Rough figures, taken from calculations and perturbed at random

Task: estimate the approximate hybrid DFT (HSE06) result for a defect pair of a vacant Si site and F replacing O (Vac_Si–F_O) in low quartz (O2Si) (remark: F_O–v_Si(-3) may not be converged; v_Si(-4) may not be converged).
Answer: association energy (positive means attraction) for n-type limit, EF = Ec 1.3 eV

Task: estimate the approximate hybrid DFT (HSE06) result for a defect pair of Li in an interstitial position and Sc replacing Hf (Li_i–Sc_Hf) in monoclinic HfO2 (space group No. 14) (remark: some electrons of Sc_Hf–Li_i(-1) may be the host's own).
Answer: association energy (positive means attraction) for Sc_Hf⁻ + Li_i⁰ ⇌ (Sc_Hf-Li_i)⁻ 0.58 eV

Q: What does approximate hybrid DFT (HSE06) give for Se on Si's site next to interstitial Ni in diamond cubic Si (space group Fd-3m)?
A: The (2+/+) charge transition level above the VBM is 0.16 eV.

Task: estimate the approximate hybrid DFT (HSE06) result for a defect pair of a vacant Si site and B replacing Si (Vac_Si–B_Si) in 4H-CSi (remark: B_Si–v_Si can rearrange into a lower defect; v_Si can rearrange into a lower defect).
Answer: association energy (positive means attraction) for B_Si⁻ + Vac_Si²⁻ ⇌ (B_Si-Vac_Si)³⁻ -0.49 eV

Q: What does approximate hybrid DFT (HSE06) give for Be on Al's site next to Hf on Al's site in wurtzite AlN (space group P63mc)?
A: The association energy (positive means attraction) for Be_Al⁻ + Hf_Al⁺ ⇌ (Be_Al-Hf_Al)⁰ is 0.85 eV.

Task: estimate the approximate hybrid DFT (HSE06) result for F on O's site next to interstitial H in α-quartz GeO2 (space group P3121) (remark: F_O–H_i(-2) has rearranged away from the named sites; the host may rearrange around F_O–H_i(-2); at or just beyond a band edge in HSE06).
Answer: (0/2-) charge transition level above the VBM 5.36 eV

Q: What does approximate hybrid DFT (HSE06) give for a defect pair of Zn replacing In and Zn replacing In (Zn_In–Zn_In) in bixbyite In2O3 (space group No. 206) (remark: the host may rearrange around Zn_In–Zn_In(+1))?
A: The (+/0) charge transition level above the VBM is 0.36 eV.